crystalline MoZrN2/amorphous ZrO2, with 4.5 O/nm² at the interface by ML-DFT (r2SCAN) (remark: a learned potential made the glass; this method failed a lab check) -> effective work function 4.50 eV
Hf3Ca/amorphous Al2O3, with 2 O/nm² at the interface by ML-DFT (r2SCAN) (remark: a learned potential made the glass; this method failed a lab check) -> effective work function 3.31 eV
HfBe/amorphous SiO2 by ML-DFT (r2SCAN) (remark: a learned potential made the glass; this method failed a lab check) -> effective work function 3.73 eV
crystalline Sn3Ru/amorphous HfO2, with 4.5 O/nm² at the interface by ML-DFT (r2SCAN) (remark: a learned potential made the glass; this method failed a lab check) -> effective work function 4.79 eV
TcTl on amorphous HfO2 by ML-DFT (r2SCAN) (remark: a learned potential made the glass; this method failed a lab check) -> effective work function 3.97 eV
largely disordered MgV/amorphous HfO2, with 4.5 O/nm² at the interface by ML-DFT (r2SCAN) (remark: a learned potential made the glass; this method failed a lab check) -> effective work function 3.41 eV
crystalline CoWC2/amorphous ZrO2, with 2 O/nm² at the interface by ML-DFT (r2SCAN) (remark: a learned potential made the glass; this method failed a lab check) -> effective work function 4.70 eV
V3Au/amorphous Al2O3 by ML-DFT (r2SCAN) (remark: a learned potential made the glass; this method failed a lab check) -> effective work function 4.15 eV
VTc/amorphous Al2O3 by ML-DFT (r2SCAN) (remark: a learned potential made the glass; this method failed a lab check) -> effective work function 4.07 eV
crystalline Zr3Pb on amorphous Al2O3 by ML-DFT (r2SCAN) (remark: a learned potential made the glass; this method failed a lab check) -> effective work function 3.69 eV
largely disordered La/amorphous Al2O3 by ML-DFT (r2SCAN) (remark: a learned potential made the glass; this method failed a lab check) -> effective work function 3.36 eV
largely disordered Au3Lu/amorphous Al2O3, with 4.5 O/nm² at the interface by ML-DFT (r2SCAN) (remark: a learned potential made the glass; this method failed a lab check) -> effective work function 4.95 eV